Estimated by a model fitted to DFT

4H-SiC, Ag on C's site next to interstitial Mn
functional: surrogate HSE06
association energy for Ag_C(0) + Mn_i(+1) → Ag_C–Mn_i(+1): 2.28 eV

monoclinic HfO2, In on Hf's site next to a vacancy of Hf
functional: ML-predicted HSE06
charge-conserving binding energy for In_Hf(-1) + v_Hf(0) → In_Hf–v_Hf(-1): 0.23 eV

α-quartz SiO2, N_O-Cu_i pair
functional: ML-HSE06
binding energy of the complex formed via N_O(-1) + Cu_i(-1) → N_O–Cu_i(-2): -0.25 eV

wurtzite GaN [P63mc], extra Mn atom between lattice sites immediately neighbouring substitutional Sc on the Ga site
functional: estimated HSE06
binding energy (positive if they attract) (between neutral defects): 0.35 eV

diamond cubic Si [Fd-3m], Al on Si's site next to W on Si's site
functional: surrogate HSE06
energy gain upon Al_Si(-1) + W_Si(+2) → Al_Si–W_Si(+1): 1.32 eV

C [Fd-3m], Ga_C-V_C complex
functional: ML-estimated HSE06
charge-conserving binding energy for Ga_C(-1) + v_C(-1) → Ga_C–v_C(-2): 5.99 eV